# Estimates from a network trained on simulations (not first-principles results)

With ML-r2SCAN+U, we obtain for tetragonal InCrTaO6 (P42nm) an effective mass of holes of 2.67 m_0.